Machine-learning estimates, not calculations

Compound & Functional & Remark & Work of separation W$_{sep}$ [J m⁻²] \\
\hline
Fm$\bar{3}$m Au(110)/P6$_3$/mmc Ti$_3$Al(20$\bar{2}$1) & estimated r2SCAN+rVV10 & - & 3.8 \\
Pm$\bar{3}$m SmRh(100)/I$\bar{4}$2d AgAlSe$_2$(103) & estimated r2SCAN+rVV10 & this method failed a lab check: work of separation & 2.3 \\
I4$_1$md NbP(101)/P$\bar{3}$m1 ZrSe$_2$(0001) & estimated r2SCAN+rVV10 & this method failed a lab check: work of separation & 0.5 \\
Im$\bar{3}$m W(111)/Imm2 Cu$_2$SnTe$_3$(101) & estimated r2SCAN+rVV10 & - & 2.9 \\
P63/mmc Ho(10-10) on Cmcm YGe3(010) & estimated r2SCAN+rVV10 & - & 3.3 \\
R$\bar{3}$m PdCoO$_2$(01$\bar{1}$5)/P6$_3$/mmc LaSeF(0001) & estimated r2SCAN+rVV10 & this method failed a lab check: work of separation & 1.7 \\
P6$_3$/mmc Mg(10$\bar{1}$1)/Fm$\bar{3}$m NbN(100) & estimated r2SCAN+rVV10 & - & 1.8 \\
I$\bar{4}$2m Cu$_2$CdGeTe$_4$(001)/I$\bar{4}$2d CdSiAs$_2$(101) & estimated r2SCAN+rVV10 & - & 0.6 \\
P2$_1$/c NdPO$_4$(001)/Fm$\bar{3}$m ZrO$_2$(111) & estimated r2SCAN+rVV10 & - & 1.2 \\
Fm$\bar{3}$m Co(110)/Pm$\bar{3}$m BaSnO$_3$(110) & estimated r2SCAN+rVV10 & this method failed a lab check: work of separation & 2.1 \\
Im-3m Nb(111) on P-6m2 WC(10-10) & estimated r2SCAN+rVV10 & - & 4.7 \\
R-3m PdCoO2(01-15) on P21/m ZrTe3(001) & estimated r2SCAN+rVV10 & - & 1.3 \\
P63/mmc TaS2(0001) on P63/mcm Y5Si3(10-10) & estimated r2SCAN+rVV10 & - & 2.8 \\
P6422 TaSi2(0001) on P21 Te2O5(10-1) & estimated r2SCAN+rVV10 & this method failed a lab check: work of separation & 3.1 \\
Fm$\bar{3}$m MnS(100)/I4/mmm Ca$_4$As$_2$O(001) & estimated r2SCAN+rVV10 & - & 0.7 \\
I-42d MgGeAs2(110) on P4mm BaTiO3(110) & estimated r2SCAN+rVV10 & - & 1.2 \\
P4/mmm FeNi(101)/R$\bar{3}$m ScAlCO(10$\bar{1}$1) & estimated r2SCAN+rVV10 & this method failed a lab check: work of separation & 2.1 \\
P$\bar{6}$2m Pt$_2$Ge(10$\bar{1}$0)/I4/mmm Pt$_2$Si(101) & estimated r2SCAN+rVV10 & - & 2.9 \\
I4/mmm TiAl$_3$(001)/Pm$\bar{3}$m TbZn(110) & estimated r2SCAN+rVV10 & - & 2.7 \\
P4/nmm CaHCl(001) on P21/m HfSe3(101) & estimated r2SCAN+rVV10 & - & 0.3 \\
P4/mbm Hf$_3$Ge$_2$(110)/Fm$\bar{3}$m PtIn$_2$(110) & estimated r2SCAN+rVV10 & - & 2.8 \\
Pm$\bar{3}$m Ti$_3$AlC(100)/Fddd TiSi$_2$(010) & estimated r2SCAN+rVV10 & - & 3.4 \\
I4/mmm Pa(110)/I4/mcm Mo$_5$Si$_3$(101) & estimated r2SCAN+rVV10 & - & 4.3 \\
Fm-3m TiN(100) on I4/mmm Sr4As2O(001) & estimated r2SCAN+rVV10 & this method failed a lab check: work of separation & 0.7 \\
P6/mmm YGa2(10-11) on Cmc21 ZrGeTe4(010) & estimated r2SCAN+rVV10 & this method failed a lab check: work of separation & 0.9 \\
Fm$\bar{3}$m LaMg$_3$(110)/Pm$\bar{3}$n W(110) & estimated r2SCAN+rVV10 & - & 3.3 \\
Pm$\bar{3}$m Pd$_3$Sn(110)/Cmcm ScSi(111) & estimated r2SCAN+rVV10 & - & 3.2 \\
P4/nmm InBi(001)/I4$_1$md TaAs(001) & estimated r2SCAN+rVV10 & - & 1.8 \\
Fd$\bar{3}$m LaRh$_2$(100)/P6$_3$/mmc Ta$_4$AlC$_3$(0001) & estimated r2SCAN+rVV10 & - & 4.1 \\
Pm-3m LuMg(100) on Im-3m V(110) & estimated r2SCAN+rVV10 & - & 3.2 \\
R$\bar{3}$m Ba$_3$P$_2$O$_8$(0001)/F$\bar{4}$3m SiGe(110) & estimated r2SCAN+rVV10 & - & 0.3 \\
Pna2$_1$ LiB$_3$O$_5$(100)/Pnma Sr$_3$SiO(100) & estimated r2SCAN+rVV10 & - & 1.1 \\